# Properties predicted by machine learning

[ML-r2SCAN] Pd₅Be₂ in C2/c, one beryllium and one palladium atom with their lattice sites swapped, charge: 0: energy to exchange two nearby atoms = 1.6 eV
[ML-r2SCAN] HfOsP in P-62m, Os and Hf on each other's sites, charge: 0: energy to exchange two nearby atoms = 3.0 eV
[ML-r2SCAN] YPtSi in P-6m2, Pt and Y on each other's sites, charge: 0: energy to exchange two nearby atoms = 5.4 eV
[ML-r2SCAN] ordered Mg₀.₅Cd₀.₅O in Pmc2₁, one magnesium and one cadmium atom with their lattice sites swapped, charge: 0: energy to exchange two nearby atoms = 0.1 eV
[ML-r2SCAN+U] Sr₃NiPtO₆ in R3̄c, one nickel and one platinum atom with their lattice sites swapped, charge: 0: energy to exchange two nearby atoms = 1.8 eV
[ML-r2SCAN] MnRu₆Ge₆ in P6/mmm, one ruthenium and one manganese atom with their lattice sites swapped, charge: 0: energy to exchange two nearby atoms = 1.0 eV
[ML-r2SCAN] Ba₂LaSe₃ in P3̄m1, one barium and one selenium atom with their lattice sites swapped, charge: 0: energy to exchange two nearby atoms = 7.1 eV
[ML-r2SCAN] MgHfCu₂ in Fm3̄m, one copper and one magnesium atom with their lattice sites swapped, charge: 0: energy to exchange two nearby atoms = 0.9 eV
[ML-r2SCAN] Mn23B3C3 in P-3, C and B on each other's sites, charge: 0: energy to exchange two nearby atoms = 0.4 eV
[ML-r2SCAN] BiTe₂ in P3̄m1, one bismuth and one tellurium atom with their lattice sites swapped, charge: 0: energy to exchange two nearby atoms = 0.3 eV
[ML-r2SCAN+rVV10] Na₂ZnSnS₄ in Pc, one zinc and one sodium atom with their lattice sites swapped, charge: 0: energy to exchange two nearby atoms = 1.0 eV
[ML-r2SCAN] RaSc₂Os in P4/nmm, one osmium and one scandium atom with their lattice sites swapped, charge: 0: energy to exchange two nearby atoms = 3.1 eV
[ML-r2SCAN] Na₅Al₃F₁₄ in P4/mnc, one aluminum and one sodium atom with their lattice sites swapped, charge: 0: energy to exchange two nearby atoms = 2.7 eV
[ML-r2SCAN] CoCd₂O₃ in Cmc2₁, one cadmium and one cobalt atom with their lattice sites swapped, charge: 0: energy to exchange two nearby atoms = 0.5 eV
[ML-r2SCAN] Be2GeSiAs4 in I-4, Ge and Si on each other's sites, charge: 0: energy to exchange two nearby atoms = -0.1 eV
[ML-r2SCAN] ScPt₂ in I4/mmm, one platinum and one scandium atom with their lattice sites swapped, charge: 0: energy to exchange two nearby atoms = 3.0 eV
[ML-r2SCAN] C₂₀H₁₇NO₈S₂ in P1, one hydrogen and one nitrogen atom with their lattice sites swapped, charge: 0: energy to exchange two nearby atoms = 1.2 eV
[ML-r2SCAN] O₂W₃Ge in P4/mmm, one oxygen and one germanium atom with their lattice sites swapped, charge: 0: energy to exchange two nearby atoms = 3.9 eV
[ML-r2SCAN+rVV10] BiSbSe₃S in P2₁/c, one bismuth and one sulfur atom with their lattice sites swapped, charge: 0: energy to exchange two nearby atoms = 1.7 eV
[ML-r2SCAN] As₂Ir₂OsW₆ in Ccce, one arsenic and one tungsten atom with their lattice sites swapped, charge: 0: energy to exchange two nearby atoms = 2.3 eV
[ML-r2SCAN] RuSi in Pm-3m, Ru and Si on each other's sites, charge: 0: energy to exchange two nearby atoms = 4.0 eV
[ML-r2SCAN] MgPt5As in P4/mmm, Mg and Pt on each other's sites, charge: 0: energy to exchange two nearby atoms = 2.1 eV
[ML-r2SCAN] CaV₂O₆ in P1, one vanadium and one calcium atom with their lattice sites swapped, charge: 0: energy to exchange two nearby atoms = 3.1 eV
[ML-r2SCAN] LaMn₂Si₂ in I4/mmm, one manganese and one silicon atom with their lattice sites swapped, charge: 0: energy to exchange two nearby atoms = 2.4 eV